Machine-learning estimates, not calculations

Task: estimate the ML-estimated HSE06 result for a sulfur substitutional on nitrogen neighboring an iron substitutional on aluminum (S_N–Fe_Al) in wurtzite aluminum nitride.
Answer: Eb (energy cost of separating the pair) for neutral pair from neutral constituents 3.1 eV

Q: What does surrogate HSE06 give for the lithium interstitial neighboring an aluminum substitutional on silicon (Li_i–Al_Si) in quartz (silica) [#154]?
A: The Eb (energy cost of separating the pair) for Al_Si⁻ + Li_i⁺ → (Al_Si–Li_i)⁰ is 1.28 eV.

Q: What does surrogate HSE06 give for N on O's site next to interstitial Ni in β-Ga2O3 [C2/m]?
A: The Eb (energy cost of separating the pair) for N_O⁻ + Ni_i⁰ → (N_O–Ni_i)⁻ is 0.36 eV.

Q: What does ML-estimated HSE06 give for La on In's site next to interstitial Co in zinc-blende InP [F-43m]?
A: The Eb (energy cost of separating the pair) for La_In⁰ + Co_i⁺ → (La_In–Co_i)⁺ is 0.15 eV.

Q: What does ML-estimated HSE06 give for the manganese interstitial neighboring a tantalum substitutional on zirconium (Mn_i–Ta_Zr) in m-zirconia?
A: The Eb (energy cost of separating the pair) for Ta_Zr⁺ + Mn_i⁰ → (Ta_Zr–Mn_i)⁺ is 0.16 eV.

Task: estimate the surrogate HSE06 result for the chromium interstitial neighboring an oxygen antisite on the hafnium site (Cr_i–O_Hf) in monoclinic hafnium oxide.
Answer: Eb (energy cost of separating the pair) for O_Hf⁰ + Cr_i³⁺ → (O_Hf–Cr_i)³⁺ 1.66 eV

Task: estimate the ML-HSE06 result for the nitrogen interstitial neighboring the beryllium interstitial (N_i–Be_i) in zinc blende SiGe (chemically ordered alloy).
Answer: Eb (energy cost of separating the pair) for Be_i⁺ + N_i⁰ → (Be_i–N_i)⁺ 1.94 eV

Q: What does ML-estimated HSE06 give for S on Ge's site next to Zn on Ge's site in diamond-cubic Ge [Fd-3m]?
A: The Eb (energy cost of separating the pair) for S_Ge²⁺ + Zn_Ge²⁻ → (S_Ge–Zn_Ge)⁰ is 1.73 eV.